{"compound": "orthorhombic NRb4VO3", "space_group": "Pbcm, #57", "method": "ML-DFT-HSE06", "estimated band gap [eV]": 3.8}
{"compound": "a-TeTaAlOx (Te:Ta:Al = 84:11:5)", "method": "ML-DFT-r2SCAN", "remark": "a learned potential made the glass", "static dielectric constant": 22}
{"compound": "a-W–Si–C (35 at.% W, 27 at.% Si and 38 at.% C, density 3.157 g/cm³)", "method": "ML-r2SCAN+rVV10", "remark": "a learned potential made the glass", "Young's modulus [GPa]": 360}
{"compound": "SiC (110) (F-43m)/GeSb2Te4 (0001) heterostructure", "method": "ML-r2SCAN+rVV10 with HSE06 band edges", "valence offset (film less substrate) [eV]": -1.3}
{"compound": "rhombohedral Ca3Zn4", "space_group": "R-3m, #166", "method": "ML-DFT-r2SCAN", "formation energy [eV per atom]": -0.2}
{"compound": "AgHg6SbPdPb3F24", "space_group": "P1", "method": "ML-DFT-r2SCAN", "formation energy [eV per atom]": -1.9}
{"compound": "triclinic TeSe", "space_group": "P1, #1", "system": "hydrogen interstitial (H_i), at the allowed chemical potentials that minimize its formation energy", "method": "ML-r2SCAN+rVV10 with HSE06 band edges", "remark": "further charges may be stable", "formation energy with Fermi level in mid gap [eV]": 1.5}
{"compound": "a-SiO2 covered by V3Si", "method": "ML-DFT-r2SCAN", "remark": "a learned potential made the glass", "unrelaxed work of separation [J/m²]": 1.4}
{"compound": "monoclinic CuAl2Sn2As5", "space_group": "C2, #5", "method": "ML-DFT-HSE06", "electronic permittivity": 11}
{"compound": "Au(001) on CaMoO4(112) (scheelite structure)", "method": "ML-r2SCAN+rVV10 with HSE06 band edges", "electron barrier [eV]": 1.3}
{"compound": "Ca3Ti2O7", "space_group": "I4/mmm", "method": "ML-r2SCAN+rVV10", "formation energy [eV per atom]": -3.4}
{"compound": "triclinic Ca7Ni12WO32", "space_group": "P1, #1", "method": "ML-r2SCAN+U", "shear modulus [GPa]": 52}
{"compound": "Cd3BeTe4", "space_group": "P-43m", "method": "ML-r2SCAN and r2SCAN+rVV10", "static dielectric constant": 10}
{"compound": "In0.625Al0.25Ga0.125As/ZnS heterojunction, (001) orientation, at the in-plane lattice constant of GaAs", "method": "ML-HSE06 + spin-orbit coupling", "remark": "this method failed a lab check", "electron barrier from the first layer into the second [eV]": 0.4}
{"compound": "Ca", "space_group": "Im-3m", "system": "dilute P solute", "method": "ML-DFT-r2SCAN", "heat of solution from its element [eV]": -1.9}
{"compound": "a-Y0.6Si0.21Sc0.19Ox", "method": "ML-DFT-r2SCAN", "remark": "a learned potential made the glass", "formation energy [eV/atom]": -3.5}